trigonal NaUF4 (space group P3, No. 143) by ML-r2SCAN -> bulk modulus 73 GPa